Estimated by a model fitted to DFT

{"formula": "diamond cubic Si", "sg": "Fd-3m", "case": "interstitial Ni next to interstitial vanadium (V, which isn't a vacancy)", "xc": "ML-predicted HSE06", "association energy ((Ni_i–vanadium_i) (q = 0) from Ni_i (q = 0) + vanadium_i (q = 0), energy released on pairing) [eV]": 0.42}
{"formula": "wurtzite GaN", "case": "In in place of one Ga atom paired with a Sn_Ga substitution", "xc": "ML-estimated HSE06", "binding energy of the pair in charge state +1 [eV]": -0.02}
{"formula": "wurtzite AlN", "case": "O substituting for N paired with Sn occupying one Al site at nearest-neighbour distance", "xc": "estimated HSE06", "binding energy (Fermi level at mid-gap) [eV]": -0.88}
{"formula": "theta-Al2O3", "case": "substitutional S on the O site with C on the O sublattice as its nearest neighbour", "xc": "ML-estimated HSE06", "binding energy (positive if they attract) (C_O(+4) + S_O(0) → C_O–S_O(+4)) [eV]": 1.39}
{"formula": "3C-SiC", "case": "one C atom in place of a host Si atom directly beside In substituting for Si", "xc": "ML-HSE06", "binding energy (attraction positive) for C_Si(0) + In_Si(0) → C_Si–In_Si(0) [eV]": 0.51}
{"formula": "HfO2", "sg": "Pca21", "case": "P_Hf substitutional defect immediately neighbouring Ca substituting for Hf", "xc": "ML-estimated HSE06", "complex binding energy for total charge -1 [eV]": 0.87}
{"formula": "beta-Si3N4", "case": "Be_Si substitutional defect and the N vacancy side by side", "xc": "ML-estimated HSE06", "reaction energy gain for Be_Si(0) + v_N(+1) → Be_Si–v_N(+1) [eV]": 3.72}
{"formula": "periclase (MgO)", "case": "F_O substitutional defect as a nearest neighbour of Sr occupying one Mg site", "xc": "ML-predicted HSE06", "charge-conserving binding energy for F_O(+1) + Sr_Mg(0) + e⁻ → F_O–Sr_Mg(0) [eV]": 0.44}
{"formula": "β-Ga2O3", "sg": "C2/m", "case": "V_O-F_i complex", "xc": "estimated HSE06", "complex binding energy with E_F at mid-gap [eV]": 2.14}